In place of calculations or measurements, all entries below give a machine-learned model's estimate of what the named method would yield. Some random noise has been added.

For a system consisting of Ag(001) in contact with NbSi₂(112̄1) (C40 structure) across an interface containing 1.2e15 atoms/cm² of C (remark: this method has passed no lab check, and failed one on pairs that react), the ML-predicted r2SCAN+rVV10 relaxed work of separation (cost per unit area of detaching the film, with the impurity on the more favourable face) is 1.1 J/m2.
Checked the ML-predicted DFT-HSE06 neutral complex binding energy for S at a site normally held by Mo adjacent to the In-on-Te substitution in MoTe₂ monolayer and got 2.4 eV.
ML-predicted r2SCAN+rVV10 interfacial work of separation (both surfaces relaxed, impurity retained by the one that binds it more strongly) for a film of Cd(0001) on LaOBr(001) (matlockite structure) with Cl at 0.17 monolayer coverage at the interface (remark: this method failed a lab check: a work of adhesion's change between two substrates): 0.21 J/m2.
For the YIn/Si(111) heterointerface hosting Sn substituting for Si (remark: an idealized interface), the interfacial dopant segregation energy at the ML-predicted DFT-r2SCAN level of theory is -0.9 eV.
ML-predicted DFT-r2SCAN puts the bulk-to-interface segregation energy for an extra Al atom between lattice sites sitting between the Yb₃Si₅ film and the SiGe(100) surface (remark: an idealized interface) at -2.9 eV.
If you need the energy of segregation (dopant at the optimal interface site minus dopant in the semiconductor) for the Ge-on-Si substitution sitting between the CrGe film and the Si(111) surface (remark: an idealized interface), ML-predicted DFT-r2SCAN gives -0.1 eV.
In ML-predicted DFT-HSE06, the incremental binding energy (separate cluster and interstitial minus the combined complex, all neutral) associated with the Be3V complex in diamond-cubic Ge (Fd-3m) with an extra Cl atom between lattice sites attached is 4.6 eV.
The predicted dopant segregation energy (best interface site relative to the semiconductor interior, negative if the interface is preferred) for the Y₃Au₂/Si(100) interface with Al on the Si sublattice (remark: an idealized interface), using ML-predicted DFT-r2SCAN, is about -1.3 eV.
According to ML-predicted DFT-r2SCAN, the segregation energy (best interface site versus semiconductor bulk, negative values favour pile-up) for B at a site normally held by Si at the PtGe₂/Si(100) interface (remark: an idealized interface) equals -0.7 eV.
ML-predicted DFT-r2SCAN solute segregation energy (energy with the dopant at its preferred interface site less that with it in the semiconductor) for the PtGe/Si(111) interface with a single Cl interstitial (remark: an idealized interface): -2.49 eV.
When H on Te's site next to interstitial N in ZnTe (F-43m) is treated with ML-predicted DFT-HSE06, the binding energy E_b (neutral pair from neutral constituents, > 0 is attractive) is 3.2 eV.
The value we adopt for the ML-predicted DFT-HSE06 sequential binding energy (energy with which the preformed neutral cluster holds one further neutral interstitial) of the complex formed when interstitial Ni joins the dopant-decorated vacancy Ga2V in diamond-cubic germanium is about 2.8 eV.
ML-predicted DFT-HSE06 | the cobalt interstitial next to barium on the germanium site (Coᵢ–Ba_Ge) in quartz-type GeO₂ | association energy for neutral defects (energy cost of separating the pair) | 7.2 eV
Estimated segregation energy (final minus initial energy as the dopant leaves the semiconductor interior for the best interface site) for the Ni interstitial in the interfacial region of HfAl₃/Ge(110) (remark: an idealized interface) (ML-predicted DFT-r2SCAN): -2.6 eV.
The short answer is that the ML-predicted DFT-HSE06 complex binding energy for neutral pair from neutral constituents (energy cost of separating the pair) for a pair made of an interstitial palladium atom and carbon-site bismuth in 3C-SiC (No. 216) is about 0.6 eV.
The entry for B substituting for Si at the Al₂Mg₂O₅/Si(100) interface (remark: an idealized interface; a learned potential made the glass) records the ML-predicted DFT-r2SCAN interface segregation energy (referenced to the dopant inside the semiconductor, negative if the best interface site attracts it) as -0.67 eV.
